Task: estimate the ML-r2SCAN result for Ba2SrAl3Zn6Ag3Te15 (I-4).
Answer: estimated energy gap 1.53 eV

Task: estimate the ML-r2SCAN result for ZnPdRhTi (F-43m, #216).
Answer: estimated energy gap 0.00 eV

Task: estimate the ML-r2SCAN result for WK3O2 (Pnma, #62).
Answer: estimated energy gap 0.00 eV

Task: estimate the ML-r2SCAN result for Al3Co4Mo (C2/m, #12).
Answer: estimated energy gap 0.00 eV

Task: estimate the ML-r2SCAN+rVV10 result for Zr3Nd2O8Cl2 (Pbcn, #60) (remark: 4f levels left out).
Answer: estimated energy gap 4.77 eV

Task: estimate the ML-r2SCAN+rVV10 result for MgNiAg2H40C28O2 (P21, #4).
Answer: estimated energy gap 2.14 eV

Task: estimate the ML-r2SCAN+rVV10 result for NaN2H6Br (C2/c, #15).
Answer: estimated energy gap 4.56 eV

Task: estimate the ML-r2SCAN result for Zn3CaSiTe3S2 (P-1, #2).
Answer: estimated energy gap 1.64 eV